amorphous As20Ge27S20Se33 by ML-r2SCAN with HSE06's shift (remark: a learned potential made the glass; this method failed a lab check) => predicted Tauc gap energy E_T 1.47 eV
amorphous Al–Si–Ca–O (32.4 at.% Al, 4.7 at.% Si, 2.4 at.% Ca and 60.5 at.% O) by ML-r2SCAN with HSE06's shift (remark: a learned potential made the glass; this method failed a lab check) => predicted Tauc gap energy E_T 5.75 eV
amorphous Al–La–Zr–Si–O (20.1 at.% Al, 7.6 at.% La, 5.7 at.% Zr, 4.6 at.% Si and 62 at.% O) by ML-r2SCAN with HSE06's shift (remark: a learned potential made the glass; this method failed a lab check) => predicted Tauc gap energy E_T 5.83 eV
amorphous Si–Al–O–N (31.7 at.% Si, 4.3 at.% Al, 51.8 at.% O and 12.1 at.% N) by ML-r2SCAN with HSE06's shift (remark: a learned potential made the glass; this method failed a lab check) => predicted Tauc gap energy E_T 5.96 eV
amorphous Ti58P27La15 oxide by ML-r2SCAN with HSE06's shift (remark: a learned potential made the glass; this method failed a lab check) => predicted Tauc gap energy E_T 4.23 eV
amorphous Sn–P–Ge–O (19.5 at.% Sn, 8 at.% P, 4.5 at.% Ge and 68 at.% O) by ML-r2SCAN with HSE06's shift (remark: a learned potential made the glass; this method failed a lab check) => predicted Tauc gap energy E_T 3.16 eV
amorphous Hf–Al–Si–O (20.1 at.% Hf, 7.6 at.% Al, 6.9 at.% Si and 65.4 at.% O) by ML-r2SCAN with HSE06's shift (remark: a learned potential made the glass; this method failed a lab check) => predicted Tauc gap energy E_T 5.76 eV
amorphous TiSiSbS (atomic ratio Ti:Si:Sb:S = 39:9:27:25) by ML-r2SCAN with HSE06's shift (remark: a learned potential made the glass; this method failed a lab check) => predicted Tauc gap energy E_T 1.79 eV
amorphous Bi63Al37 oxide by ML-r2SCAN with HSE06's shift (remark: a learned potential made the glass; this method failed a lab check) => predicted Tauc gap energy E_T 3.38 eV
amorphous In69Zn18Fe13 oxide by ML-r2SCAN with HSE06's shift (remark: a learned potential made the glass; this method failed a lab check) => predicted Tauc gap energy E_T 2.15 eV
amorphous Zr64Zn20S16 oxide by ML-r2SCAN with HSE06's shift (remark: a learned potential made the glass; this method failed a lab check) => predicted Tauc gap energy E_T 5.15 eV
amorphous Si58Mg17Al14Y11 oxynitride with 20% N by ML-r2SCAN with HSE06's shift (remark: a learned potential made the glass; this method failed a lab check) => predicted Tauc gap energy E_T 5.42 eV